| Compound | Space group | Functional | Hole mass [m0] |
|---|---|---|---|
| SrMnOSe | P2_1/m, No. 11 | ML-DFT-r2SCAN | 4.1 |